{"compound": "C8Rb4F4O", "space_group": "P21/c", "method": "ML-r2SCAN+rVV10", "estimated least direct gap [eV]": 3.43}